Surrogate-model predictions

ML-r2SCAN on a learned potential's paths run on ZnSiTeO6 in P42nm, #102, V_Zn migration, ion charge: 1, path: the easiest finished: migration energy barrier = 1.5 eV
ML-r2SCAN on a learned potential's paths run on HfZr5C4 in C2/m, #12, V_Zr migration, path: the easiest finished: migration energy barrier = 2.9 eV
ML-HSE06 on a learned potential's paths run on Sb2Se3 in C2/m, #12, interstitial selenium diffusion, path: the easiest finished: migration energy barrier = 0.4 eV
ML-HSE06 on a learned potential's paths run on CdC2O4 in Fd-3m, Cd migration by the vacancy mechanism, charge: 2, path: the easiest finished: migration energy barrier = 0.9 eV